Surrogate-model predictions for materials that may not exist.

ML-hybrid DFT (HSE06) gives ordered InBiSe1.5S1.5 (Pm, monoclinic) a predicted VBM–CBM gap of 1.7 eV.

ML-hybrid DFT (HSE06) gives Ba16Ag8Sc7GaO32 (I4/mmm, tetragonal) a predicted VBM–CBM gap of 3.2 eV.

ML-hybrid DFT (HSE06) predicts that PdSn3O8 (Cmmm, orthorhombic) has a predicted VBM–CBM gap of 2.4 eV.

ML-DD-RSH-CAM with spin-orbit coupling gives SrAg2HfSe4 (I222) a predicted VBM–CBM gap of 1.5 eV.

ML-hybrid DFT (HSE06) gives KMoC2 (I-42d, tetragonal) a predicted VBM–CBM gap of 0.0 eV.

ML-hybrid DFT (HSE06) predicts that CaCuGe2C (P-43m) has a predicted VBM–CBM gap of 0.0 eV.

ML-HSE06 with spin-orbit coupling predicts that BaMn2BiAs (I4mm) has a predicted VBM–CBM gap of 0.5 eV.

ML-hybrid DFT (HSE06) predicts that Tl2Ta3NbO11 (C2) has a predicted VBM–CBM gap of 3.2 eV.

ML-hybrid DFT (HSE06) gives Ba12VBi4MoN2 (P21/c, monoclinic) a predicted VBM–CBM gap of 0.0 eV.

ML-hybrid DFT (HSE06) gives RaZnBe2F8 (C2/m, monoclinic) a predicted VBM–CBM gap of 8.3 eV.

ML-hybrid DFT (HSE06) gives K4P2O7 (P63/mmc, hexagonal) a predicted VBM–CBM gap of 5.6 eV.

ML-hybrid DFT (HSE06) gives CeAu4Si2 (Cmmm, orthorhombic) a predicted VBM–CBM gap of 0.0 eV.

ML-hybrid DFT (HSE06) gives Cu2Pt3TaS8 (R-3m, rhombohedral) a predicted VBM–CBM gap of 0.0 eV.

ML-hybrid DFT (HSE06) predicts that Mg31VO48 (R3, rhombohedral) has a predicted VBM–CBM gap of 2.2 eV.

ML-hybrid DFT (HSE06) predicts that LiMgSb2Mo2Ir2O16 (C2/m, monoclinic) has a predicted VBM–CBM gap of 0.2 eV.

ML-hybrid DFT (HSE06) gives C22H28Na2Br4O10Se2 (P-1, triclinic) a predicted VBM–CBM gap of 3.3 eV.

ML-hybrid DFT (HSE06) gives Y3AsO7 (Pnma, orthorhombic) a predicted VBM–CBM gap of 4.7 eV.

ML-hybrid DFT (HSE06) predicts that Ba2MnS3 (Pnma) has a predicted VBM–CBM gap of 2.8 eV.

ML-hybrid DFT (HSE06) gives Co2B (Fddd, orthorhombic) a predicted VBM–CBM gap of 0.0 eV.

ML-HSE06+D3 predicts that BeCdGeS4 (I-4, tetragonal) has a predicted VBM–CBM gap of 3.5 eV.

ML-hybrid DFT (HSE06) predicts that Co2Cu4Hg3GeRu2Se12 (Pca21, orthorhombic) has a predicted VBM–CBM gap of 0.7 eV.

ML-HSE06+D3 gives LiGd2CrO6 (R-3, rhombohedral) a predicted VBM–CBM gap of 2.0 eV.

ML-hybrid DFT (HSE06) gives Ra2NdWO6 (C2/m) (remark: 4f levels left out) a predicted VBM–CBM gap of 1.0 eV.

ML-hybrid DFT (HSE06) predicts that Ag2CdGeS4 (Pna21, orthorhombic) has a predicted VBM–CBM gap of 2.0 eV.